Properties predicted by machine learning for possibly hypothetical materials (not calculations):

| Compound | Functional | Remark | n-type Schottky barrier height [eV] |
|---|---|---|---|
| LaRu₂(110) [Fd3̄m] contact to PbO(100) [Pbcm] | ML-r2SCAN+rVV10 with HSE06 band edges | this method failed a lab check | 0.4 |
| P4/mmm Sr2Nb5O9(001) on P63cm YInO3(10-10) | ML-r2SCAN+rVV10 with HSE06 band edges | this method failed a lab check | 0.1 |
| RuB₂(110) [Pmmn] contact to MoTe₂(0001) [P6₃/mmc] | ML-r2SCAN+rVV10 with HSE06 band edges | this method failed a lab check | 0.4 |
| P6/mmm LaGa2(0001) on Pnma SrSnO3(101), fit 2 | ML-r2SCAN+rVV10 with HSE06 band edges | this method failed a lab check | -0.5 |
| P-6m2 WN(10-10) on Pbca HfO2(011) | ML-r2SCAN+rVV10 with HSE06 band edges | this method failed a lab check | 2.4 |
| MnAl(201) [P4/mmm] contact to LaGaO₃(100) [Pnma] | ML-r2SCAN+rVV10 with HSE06 band edges | this method failed a lab check | 1.5 |
| Pm-3m Cu3Au(110) on I4/mmm Ba2SnO4(001) | ML-r2SCAN+rVV10 with HSE06 band edges | this method failed a lab check | 1.2 |
| ZrRh₃(110) [Pm3̄m] contact to Na₂Te(111) [Fm3̄m], coincidence cell 2 | ML-r2SCAN+rVV10 with HSE06 band edges | this method failed a lab check | 0.5 |
| LaB₆(111) [Pm3̄m] contact to WSe₂(0001) [P6₃/mmc] | ML-r2SCAN+rVV10 with HSE06 band edges | this method failed a lab check | 0.3 |
| PtSe₂(0001) [P3̄m1] contact to Ag₂BaSnS₄(100) [I222] | ML-r2SCAN+rVV10 with HSE06 band edges | this method failed a lab check | 0.9 |
| Ru(0001) [P6₃/mmc] contact to FeGa₃(111) [P4₂/mnm], coincidence cell 2 | ML-r2SCAN+rVV10 with HSE06 band edges | this method failed a lab check | 0.3 |
| P42/mnm Ti2N(111) on Pbam Bi2Ga4O9(100) | ML-r2SCAN+rVV10 with HSE06 band edges | this method failed a lab check | 0.7 |
| NbRu(101) [P4/mmm] contact to SrNiF₆(112̄0) [R3̄m] | ML-r2SCAN+rVV10 with HSE06 band edges | this method failed a lab check | 0.5 |
| WB(001) [I4₁/amd] contact to KBr(100) [Fm3̄m] | ML-r2SCAN+rVV10 with HSE06 band edges | this method failed a lab check | 2.3 |
| SrSn(111) [Cmcm] contact to YF₃(010) [Pnma] | ML-r2SCAN+rVV10 with HSE06 band edges | this method failed a lab check | 2.6 |
| Sr₂Nb₅O₉(001) [P4/mmm] contact to TeO₃(011̄2) [R3̄c] | ML-r2SCAN+rVV10 with HSE06 band edges | this method failed a lab check | 0.1 |